Formula & Space group & Functional & Result \\
\hline
double perovskite La$_{2}$MgSnO$_{6}$ & - & ML-r2SCAN+U & electronic part of the relative permittivity (ε$_{el}$) 4.19 \\
triclinic Rb$_{5}$Ba$_{3}$Ca$_{2}$V$_{5}$S$_{20}$ & P$\bar{1}$, no. 2 & ML-r2SCANh & electronic part of the relative permittivity (ε$_{el}$) 4.49 \\
triclinic PtSn$_{3}$P$_{2}$ (platinum tin phosphide) & P1, no. 1 & ML-r2SCAN & electronic part of the relative permittivity (ε$_{el}$) 23.5 \\
triclinic La$_{5}$Gd$_{3}$O$_{12}$ (lanthanum gadolinium oxide) & P1, no. 1 & ML-PBEsol+U & electronic part of the relative permittivity (ε$_{el}$) 4.25 \\
tetragonal RbAg$_{2}$PO$_{4}$ & I$\bar{4}$2m, no. 121 & ML-HSE06, on the structure from r2SCAN & ε$_{∞}$ (HSE06) 3.10 \\
hexagonal Sr(N$_{3}$)F & P6$_{3}$/mmc, no. 194 & ML-HSE06 & electronic part of the relative permittivity (ε$_{el}$) 2.50 \\
orthorhombic CsMnZrF$_{7}$ (cesium manganese zirconium fluoride) & Cmcm, no. 63 & ML-HSE06 & electronic part of the relative permittivity (ε$_{el}$) 2.25 \\
monoclinic Sr$_{2}$YAsO$_{6}$ & Pc, no. 7 & ML-HSE06 & electronic part of the relative permittivity (ε$_{el}$) 3.58 \\